Learned estimates of DFT results for materials that may not exist (not first-principles results):

With ML-r²SCAN+rVV10, we obtain for monoclinic Sr2Mg3Be5Zn10S20 (space group Pc, no. 7) an atomization energy per atom of 3.93 eV atom⁻¹.
With ML-r²SCAN, we obtain for tetragonal Zr4RuCu3 (space group P4/mmm, no. 123) an atomization energy per atom of 5.37 eV atom⁻¹.
With ML-r²SCAN+rVV10, we obtain for orthorhombic Ba2Al2N3 (space group Cmmm, no. 65) an atomization energy per atom of 4.89 eV atom⁻¹.
Calculations on CaLaFe2Ir4 (space group P1) with ML-r²SCAN yield an atomization energy per atom of 5.90 eV atom⁻¹.
With ML-r²SCAN, we obtain for orthorhombic HfIrB2 (space group Cmcm, no. 63) an atomization energy per atom of 7.22 eV atom⁻¹.
Calculations on monoclinic Co2PdIr8 (space group C2/m, no. 12) with ML-r²SCAN yield an atomization energy per atom of 6.38 eV atom⁻¹.
With ML-r²SCAN+rVV10, we obtain for monoclinic Ag2SnSe2 (space group C2/c, no. 15) an atomization energy per atom of 3.24 eV atom⁻¹.
With ML-r²SCAN, we obtain for monoclinic Sb3HfV2Se6 (space group C2/m, no. 12) an atomization energy per atom of 3.98 eV atom⁻¹.